Estimated by a model fitted to DFT

Mo₂C (010) (Pbcn)/Mg₂Sn (110) (Fm3̄m) junction
functional: ML-r2SCAN+rVV10
remark: this method failed a lab check: work of separation
work per unit area to separate the interface into two free surfaces: 2.63 J/m^2

V₃B₂ (201) (P4/mbm)/Zr₃Te (110) (I4̄) junction
functional: ML-r2SCAN+rVV10
work per unit area to separate the interface into two free surfaces: 4.27 J/m^2